Rough figures, taken from calculations and perturbed at random

formula; system; functional; remark; result
Hf0.5Zr0.5O2 in hafnia's polar orthorhombic form, with Hf and Zr in alternate (001) planes; Y-on-Zr substitution adjacent to Sc substituting for Hf; approximate HSE06; -; energy gain upon Sc_Hf(-1) + Y_Zr(-1) → Sc_Hf–Y_Zr(-2) -0.36 eV
monoclinic HfO2; substitutional Nb on the Hf site as a nearest neighbour of the In_Hf substitutional defect; approximate HSE06; the host may rearrange around In_Hf(+1); binding energy evaluated at the host's own trapped hole's level 0.17 eV
4H-SiC; one O atom in place of a host C atom as a nearest neighbour of the Ti_Si substitutional defect; approximate HSE06; -; binding energy of the neutral pair 1.46 eV